ML-r2SCAN predicts that Co7Pt in Fm-3m has a reflectance (450 nm) of 60 %.

ML-r2SCAN gives TaCrGa in Imma a reflectance (450 nm) of 51 %.

ML-r2SCAN gives Ni13Ga2 in P-1 a reflectance (450 nm) of 60 %.

ML-r2SCAN gives Sr3Si9Ga2 in Immm a reflectance (450 nm) of 55 %.